CoGe₂(201)/CdF₂(110) contact; ML-r²SCAN+rVV10 with HSE06 band edges (remark: this method failed a lab check); n-type Schottky barrier 0.69 eV
Sc₃InN(100)/NaI(110) contact, fit 2; ML-r²SCAN+rVV10 with HSE06 band edges (remark: this method failed a lab check); n-type Schottky barrier 0.72 eV
NbSe₂(0001)/cubic CdSe(110) contact, fit 3; ML-r²SCAN+rVV10 with HSE06 band edges (remark: this method failed a lab check); n-type Schottky barrier 0.79 eV
YB₁₂(110)/tetragonal ZrO₂(001) contact; ML-r²SCAN+rVV10 with HSE06 band edges (remark: this method failed a lab check); n-type Schottky barrier 1.23 eV
Re(10-11)/tetragonal BaTiO₃(100) contact; ML-r²SCAN+rVV10 with HSE06 band edges (remark: this method failed a lab check); n-type Schottky barrier 0.25 eV
δ-NbN(100)/BaGeO₃(001) contact; ML-r²SCAN+rVV10 with HSE06 band edges (remark: this method failed a lab check); n-type Schottky barrier 0.22 eV
PrCd(110)/YAlO₃(001) contact; ML-r²SCAN+rVV10 with HSE06 band edges (remark: this method failed a lab check; 4f levels left out); n-type Schottky barrier 2.84 eV
SrSn₂As₂(0001)/SrCaSi(100) contact; ML-r²SCAN+rVV10 with HSE06 band edges (remark: this method failed a lab check); n-type Schottky barrier 0.66 eV
Fm-3m Cu(111) on Pnma BaBr2(001); ML-r²SCAN+rVV10 with HSE06 band edges (remark: this method failed a lab check); n-type Schottky barrier 2.11 eV
P42/n Zr3Si(100) on 4H SiC(0001)A; ML-r²SCAN+rVV10 with HSE06 band edges (remark: this method failed a lab check); n-type Schottky barrier 1.47 eV
P63/mmc V2AlC(10-10) on P-4m2 Ga2AsP(100) [zincblende (110)]; ML-r²SCAN+rVV10 with HSE06 band edges (remark: this method failed a lab check); n-type Schottky barrier 0.87 eV
Cu(110)/InVO₄(010) contact; ML-r²SCAN+rVV10 with HSE06 band edges (remark: this method failed a lab check); n-type Schottky barrier 1.34 eV
Pd₂Si(10-10)/GdGaO₃(110) contact; ML-r²SCAN+rVV10 with HSE06 band edges (remark: this method failed a lab check; 4f levels left out); n-type Schottky barrier 2.26 eV
Al(111)/InS(010) contact; ML-r²SCAN+rVV10 with HSE06 band edges (remark: this method failed a lab check); n-type Schottky barrier 0.77 eV
Li(100)/InNbO₄(11-1) contact; ML-r²SCAN+rVV10 with HSE06 band edges (remark: this method failed a lab check); n-type Schottky barrier 0.45 eV
ZrIr₃(111)/CaI₂(0001) contact; ML-r²SCAN+rVV10 with HSE06 band edges (remark: this method failed a lab check); n-type Schottky barrier 1.25 eV